Neural-network predictions for possibly hypothetical materials (not first-principles results)

ML-r2SCAN+rVV10 with HSE06 band edges gives the PdTe2(0001)/SnS(100) contact (remark: this method failed a lab check) an electron injection barrier of 0.94 eV.
ML-r2SCAN+D3 gives amorphous Ge0.1Sb0.08S0.82 (remark: a learned potential made the glass) a predicted electronic gap not counting tail states of 2.09 eV.
ML-r²SCAN predicts that amorphous Zr0.35Ti0.13Ta0.13Si0.39 (remark: a learned potential made the glass; the modulus is about 15% above a fully relaxed glass's) has an elastic modulus (E) of 153 GPa.
ML-r²SCAN predicts that potassium indium selenide (KInSe2) [I-42d, tetragonal] has an average LTC at 300 K excluding isotope scattering, from r2SCAN Boltzmann transport calculations of 0.58 W m-1 K-1.